## RuAl(110) coating on Cu<sub>2</sub>O(111)
ML-r2SCAN+rVV10 results
remark: this method failed a lab check
work of separation: 2.6 J/m^2

## CuAu(101) coating on polar orthorhombic hafnia-type HfO<sub>2</sub>(210)
ML-r2SCAN+rVV10 results
remark: this method failed a lab check
work of separation: 1.1 J/m^2

## Fe(110) coating on Pt<sub>2</sub>Si(112)
ML-r2SCAN+rVV10 results
remark: this method failed a lab check
work of separation: 4.1 J/m^2

## Pd(001) coating on Ta-terminated Ta<sub>2</sub>AlC(0001)
ML-r2SCAN+rVV10 results
remark: this method failed a lab check
work of separation: 5.8 J/m^2

## Nb(110) coating on Al-terminated Ti<sub>2</sub>AlN(0001)
ML-r2SCAN+rVV10 results
remark: this method failed a lab check
work of separation: 3.9 J/m^2

## Al(001) coating on α-cristobalite-type SiO<sub>2</sub>(101)
ML-r2SCAN+rVV10 results
remark: this method failed a lab check
work of separation: 0.2 J/m^2

## Pb(111) on Nb2C(0001) (anti-CdI2 structure)
ML-r2SCAN+rVV10 results
remark: this method failed a lab check
work of separation: 2.7 J/m^2

## Ir(111) coating on WSi<sub>2</sub>(001)
ML-r2SCAN+rVV10 results
remark: this method failed a lab check
work of separation: 5.0 J/m^2

## AgMg(110) on ZnO(11−20) (wurtzite structure)
ML-r2SCAN+rVV10 results
remark: this method failed a lab check
work of separation: 1.5 J/m^2

## Al(001) coating on Ti<sub>2</sub>N(111)
ML-r2SCAN+rVV10 results
remark: this method failed a lab check
work of separation: 2.4 J/m^2

## Tl(0001) coating on RuO<sub>2</sub>(101)
ML-r2SCAN+rVV10 results
remark: this method failed a lab check
work of separation: 1.2 J/m^2

## Ir(111) coating on Ta-terminated Ta<sub>2</sub>AlC(0001)
ML-r2SCAN+rVV10 results
remark: this method failed a lab check
work of separation: 6.5 J/m^2

## CuZn(110) coating on BiOCl(001)
ML-r2SCAN+rVV10 results
remark: this method failed a lab check
work of separation: 0.3 J/m^2

## Ce(001) on Si3N4(10−10) (β-silicon nitride structure)
ML-r2SCAN+rVV10 results
remark: this method failed a lab check
work of separation: 3.3 J/m^2

## Pt(001) on TaN(10−10) (tungsten carbide structure)
ML-r2SCAN+rVV10 results
remark: this method failed a lab check
work of separation: 2.8 J/m^2

## Cu<sub>3</sub>Au(111) coating on SnO<sub>2</sub>(101)
ML-r2SCAN+rVV10 results
remark: this method failed a lab check
work of separation: 1.6 J/m^2

## Cr(110) coating on MgTiO<sub>3</sub>(0001)
ML-r2SCAN+rVV10 results
remark: this method failed a lab check
work of separation: 1.3 J/m^2

## Rh(111) on Sc2O3(110) (bixbyite structure)
ML-r2SCAN+rVV10 results
remark: this method failed a lab check
work of separation: 1.5 J/m^2

## K(110) coating on VC(110)
ML-r2SCAN+rVV10 results
remark: this method failed a lab check
work of separation: 1.4 J/m^2

## Sr(111) coating on Sr-terminated SrHfO<sub>3</sub>(101)
ML-r2SCAN+rVV10 results
remark: this method failed a lab check
work of separation: 0.9 J/m^2

## TiN(001) coating on CaMoO<sub>4</sub>(001)
ML-r2SCAN+rVV10 results
remark: this method failed a lab check
work of separation: 0.9 J/m^2

## Ni(111) coating on B-terminated ZrB<sub>2</sub>(0001)
ML-r2SCAN+rVV10 results
remark: this method failed a lab check
work of separation: 5.3 J/m^2

## In(101) coating on CaSnO<sub>3</sub>(001)
ML-r2SCAN+rVV10 results
remark: this method failed a lab check
work of separation: 1.0 J/m^2

## Pd(111) coating on TiC(001)
ML-r2SCAN+rVV10 results
remark: this method failed a lab check
work of separation: 3.2 J/m^2

## Sb(0001) coating on Hf-terminated SrHfO<sub>3</sub>(101)
ML-r2SCAN+rVV10 results
remark: this method failed a lab check
work of separation: 0.4 J/m^2

## Al(111) coating on SnO2-terminated BaSnO<sub>3</sub>(001)
ML-r2SCAN+rVV10 results
remark: this method failed a lab check
work of separation: 1.9 J/m^2

## Cu(111) on Sb2O3(100) (valentinite structure)
ML-r2SCAN+rVV10 results
remark: this method failed a lab check
work of separation: 0.5 J/m^2

## RuAl(110) on RuO2(101) (rutile structure)
ML-r2SCAN+rVV10 results
remark: this method failed a lab check
work of separation: 3.1 J/m^2

## Al<sub>3</sub>Sc(111) coating on rutile-type TiO<sub>2</sub>(101)
ML-r2SCAN+rVV10 results
remark: this method failed a lab check
work of separation: 1.6 J/m^2

## Pt<sub>3</sub>Sn(111) coating on NbN(001)
ML-r2SCAN+rVV10 results
remark: this method failed a lab check
work of separation: 2.5 J/m^2

## CuPd(110) on LiCl(001) (rock salt structure)
ML-r2SCAN+rVV10 results
remark: this method failed a lab check
work of separation: 0.5 J/m^2

## Cu(001) coating on PdSi(011)
ML-r2SCAN+rVV10 results
remark: this method failed a lab check
work of separation: 2.9 J/m^2